SrTe₃Ti (112̄0) (space group R3̄); ML-DFT (r2SCAN); valence band maximum below the vacuum level: 5.07 eV
Ni₇₅Ba₁₉Y₆ glass; ML-DFT (r2SCAN) (remark: a learned potential made the glass); ρ: 6.86 g cm⁻³
S₄₈Ge₂₂Si₁₆Ga₁₄ glass; ML-r²SCAN+D3 (remark: a learned potential made the glass); ΔE_form: -0.36 eV atom⁻¹
F-43m CdTe(110) on C2/m As2Te3(001); ML-r²SCAN+rVV10 (remark: this method failed a lab check); separation work: 0.23 J/m²
AgLi₂NpO₄ (space group P2/m); ML-DFT (r2SCAN); electron effective mass: 7.3 m_0
F₄GaK₃O₂Sn (space group P3); ML-DFT (r2SCAN); ε_∞ (r2SCAN): 2.65
Ba₃O₂₆Si₄Ta₆ (space group P6̄2m), lanthanum incorporated on the barium sublattice (La_Ba); ML-r²SCAN with HSE06 band edges (remark: further charges may be stable); transition level ε(0/+) measured from the VBM: 4.60 eV
Ba₃In₂P₄ (space group C2/c), gallium incorporated on the indium sublattice (Ga_In); ML-r²SCAN+rVV10 with HSE06 band edges (remark: further charges may be stable); transition level ε(0/+) measured from the VBM: 0.01 eV
Bi(0001) coating on thortveitite-structured Sc₂Si₂O₇(111); ML-r²SCAN+rVV10 with HSE06 band edges; electron barrier height: 2.41 eV
Mg9Pd2PtRh12W3 (space group R3m); ML-DFT (r2SCAN); elastic shear modulus: 74 GPa
Cl₂₆Cs₆K₃Na₂Sb₃Yb₂ (space group P1̄); ML-r²SCAN and r²SCAN+rVV10; static dielectric constant ε_0: 8.4
AlIn₃P₄ (space group P4̄3m), carbon interstitial (Cᵢ); an ML model of the study of a defect (r²SCAN, against HSE06's band edges) (remark: further charges may be stable); formation energy of the defect with the Fermi level at mid-gap, under growth conditions that favour it: 4.51 eV
monophosphate tungsten bronze O₁₄PW₄; ML-r²SCAN+U; estimated electronic band gap: 0.00 eV
Co₂FePd₆Se₄Te₂ (space group Ibam); ML-DFT (r2SCAN); elastic shear modulus: 29.1 GPa
HgLiS₄Ta (1 0 1) (space group I4̄); ML-r²SCAN+rVV10; surface energy per unit area: 0.37 J/m²
KNaSiO₄·H₂O (space group Pbca); ML-DFT (r2SCAN); electron effective mass: 0.55 m_0